Surrogate-model predictions

| compound | case | functional | result |
|---|---|---|---|
| silicon | Ag on Si's site next to interstitial F | surrogate HSE06 | energy lowering upon pairing, Ag_Si(0) + F_i(+1) → Ag_Si–F_i(+1) 0.76 eV |
| orthorhombic Si2N2O | Hf on Si's site next to K on Si's site | ML-estimated HSE06 | binding energy (Fermi level at the conduction band's bottom) -0.91 eV |